Approximate values: calculated results with some random noise added.

The approximate HSE value of the charge-state transition level (4+/3+) referenced to the VBM for the complex formed by a nitrogen-on-oxygen substitution and a missing gallium atom (N_O–v_Ga) in monoclinic Ga₂O₃ (remark: N_O–v_Ga can rearrange into a lower defect) is 1.83 eV.
Approximate HSE charge-state transition level (4+/2+) referenced to the VBM for the complex formed by a missing oxygen atom and a missing oxygen atom (v_O–v_O) in θ-Al₂O₃ (C2/m) (remark: v_O–v_O(+4) has rearranged away from the named sites; v_O–v_O(+4) may not be converged): 2.81 eV.
Next is the complex formed by a tungsten-on-indium substitution and a zinc antisite on the gallium site (W_In–Zn_Ga) in ZnGaInO₄ (P2/m, chemically ordered alloy), where approximate PBE0 puts the charge-state transition level (+/0) referenced to the VBM at about 3.58 eV.
Approximate HSE predicts the charge-state transition level (−/2−) referenced to the VBM for the complex formed by a chlorine-on-selenium substitution and a missing tungsten atom (Cl_Se–v_W) in 2H-WSe₂ to be about 0.86 eV.
If you need the charge-state transition level (+/0) referenced to the VBM for the complex formed by a germanium-on-zirconium substitution and a native oxygen interstitial (Ge_Zr–Oᵢ) in monoclinic ZrO₂ (P2₁/c), approximate PBE0 gives about 1.41 eV.
Density functional theory with approximate HSE puts the charge-state transition level (3−/4−) referenced to the VBM for the complex formed by a magnesium-on-silicon substitution and a magnesium-on-silicon substitution (Mg_Si–Mg_Si) in beta-Si₃N₄ (P6₃/m) (remark: Mg_Si–Mg_Si(-4) may not be converged) at about 3.0 eV.
In the approximate r²SCAN description of La on Zr's site in HfZrO4 (Pc, an ordered alloy), the acceptor ionization energy (0/−) is about 0.21 eV.
For Mg on Zr's site next to Sc on Zr's site in monoclinic ZrO2 (P21/c) (remark: the host may rearrange around Mg_Zr–Sc_Zr(0)), we find the approximate PBE0 acceptor ionization energy (0/−) to be about 1.54 eV.
Q: What is the approximate PBE0 charge-state transition level (3+/0) referenced to the VBM for Al on Hf's site next to Sr on Hf's site in HfO2 (Pca21) (remark: the host may rearrange around Al_Hf–Sr_Hf(+3); the host may rearrange around Al_Hf–Sr_Hf(0))? A: about 0.60 eV.
Note that the approximate HSE charge-state transition level (2+/+) referenced to the VBM for the complex formed by a fluorine-on-oxygen substitution and a niobium-on-titanium substitution (F_O–Nb_Ti) in rutile TiO₂ (remark: sensitive to the host's soft mode) is about 2.81 eV.
The charge-state transition level (2+/0) referenced to the VBM obtained with approximate r²SCAN for the complex formed by a phosphorus-on-silicon substitution and an interstitial hydrogen atom (P_Si–Hᵢ) in low quartz (SiO₂) (remark: P_Si–H_i(+2) is lower with its parts further apart) is about 2.5 eV.
For the charge-state transition level (−/2−) referenced to the VBM of the complex formed by a magnesium-on-hafnium substitution and a tungsten-on-hafnium substitution (Mg_Hf–W_Hf) in monoclinic HfO₂, approximate HSE yields about 3.70 eV.
Within approximate HSE, the acceptor ionization energy (0/−) for the complex formed by a lanthanum-on-zirconium substitution and a niobium-on-zirconium substitution (La_Zr–Nb_Zr) in m-ZrO₂ comes to 4.0 eV.
Based on approximate HSE, the acceptor ionization energy (0/−) for the complex formed by a calcium-on-aluminum substitution and a sulfur-on-nitrogen substitution (Ca_Al–S_N) in AlN (remark: at or just beyond a band edge in HSE06) is estimated at 5.3 eV.
